Values estimated by a neural network for known or invented materials (not calculations).

When the (21-1) face of ScSbO4 (#13) (from the bulk band edges) is calculated with ML-HSE06, the ionization potential is 8.71 eV.

We ran ML-r²SCAN on the (11-2) face of CaScO(AsO4) (#15) (from the bulk band edges) and found that its ionization potential is 7.48 eV.

We ran ML-r²SCAN on the (110) face of Sr6GeO8 (#225) (from the bulk band edges) and found that its ionization potential is 3.11 eV.

We ran ML-HSE06 on the (101) face of K3Li7B3O12 (#62) (from the bulk band edges) and found that its ionization potential is 5.53 eV.

When the (201) surface of Ca2GeO4 (Pbca) (from the bulk band edges) is calculated with ML-HSE06, the ionization potential is 6.76 eV.

We ran ML-HSE06 on the (111) face of Y5Si3N9 (#64) (from the bulk band edges) and found that its ionization potential is 4.55 eV.

We ran ML-r²SCAN on the (100) face of BaMgF4 (#36) (from the bulk band edges) and found that its ionization potential is 7.54 eV.

When the (100) face of HgNbO3F (#2) (from the bulk band edges) is calculated with ML-r²SCAN, the ionization potential is 7.87 eV.

When the (010) face of MnCl2 (#58) (from the bulk band edges) is calculated with ML-r²SCAN+rVV10, the ionization potential is 7.19 eV.

When the (001) face of SrZnS2 (#115) (from the bulk band edges) is calculated with ML-HSE06, the ionization potential is 5.80 eV.

We ran ML-r²SCAN on the (11-20) face of MgHfN2 (#156) (from the bulk band edges) and found that its ionization potential is 4.36 eV.

We ran ML-r²SCAN+rVV10 on the (10-10) face of Dy3CuSiSe7 (#173) (from the bulk band edges) (remark: 4f levels left out) and found that its ionization potential is 5.59 eV.

When the (10-1) surface of LaB3O6 (C2/c) (from the bulk band edges) is calculated with ML-HSE06, the ionization potential is 7.74 eV.

When the (014) face of BaAl2O4 (#19) (from the bulk band edges) is calculated with ML-r²SCAN, the ionization potential is 6.35 eV.

We ran ML-r²SCAN+U on the (10-12) surface of NbNi2SbAs2O12 (P-31c) (from the bulk band edges) and found that its ionization potential is 8.00 eV.

When the (100) face of Na2LiCe3S6 (#12) (from the bulk band edges) is calculated with ML-HSE06, the ionization potential is 4.56 eV.

When the (111) face of SrNiF4 (#2) (from the bulk band edges) is calculated with ML-HSE06, the ionization potential is 8.32 eV.

We ran ML-r²SCAN+rVV10 on the (301) face of Sc2S3 (#62) (from the bulk band edges) and found that its ionization potential is 6.09 eV.

We ran ML-HSE06 on the (210) surface of In2AsP (P-4m2) (from the bulk band edges) and found that its ionization potential is 5.27 eV.

We ran ML-r²SCAN on the (101) face of Y2Al2Ga9N13 (#25) (from the bulk band edges) and found that its ionization potential is 4.83 eV.

We ran ML-r²SCAN on the (001) surface of Y5Ir2O12 (C2/m) (from the bulk band edges) and found that its ionization potential is 5.03 eV.

We ran ML-HSE06 on the (100) face of C8H6N2O4 (#20) (from the bulk band edges) and found that its ionization potential is 6.65 eV.

When the (012) face of CuBO2 (#70) (from the bulk band edges) is calculated with ML-r²SCAN, the ionization potential is 5.33 eV.

When the (110) surface of Sc2Ge2O7 (Fd-3m) (from the bulk band edges) is calculated with ML-HSE06, the ionization potential is 7.81 eV.

We ran ML-HSE06 on the (20-1) face of MgSi2O5 (#15) (from the bulk band edges) and found that its ionization potential is 8.75 eV.

We ran ML-r²SCAN+rVV10 on the (010) face of AgAsSe3 (#5) (from the bulk band edges) and found that its ionization potential is 5.39 eV.

When the (110) face of WBi2O6 (#136) (from the bulk band edges) is calculated with ML-r²SCAN+U, the ionization potential is 6.38 eV.

When the (110) surface of Ca4BiSbO (I4mm) (from the bulk band edges) is calculated with ML-HSE06, the ionization potential is 2.73 eV.

We ran ML-r²SCAN+rVV10 on the (0001) face of Rb3Bi (#194) (from the bulk band edges) and found that its ionization potential is 2.18 eV.

We ran ML-HSE06 on the (0001) face of Ca2AsBr (#166) (from the bulk band edges) and found that its ionization potential is 4.94 eV.

We ran ML-HSE06 on the (110) face of CuAlSnS4 (#82) (from the bulk band edges) and found that its ionization potential is 6.71 eV.

We ran ML-r²SCAN on the (0001) face of Ba3Se2SF18 (#148) (from the bulk band edges) and found that its ionization potential is 7.54 eV.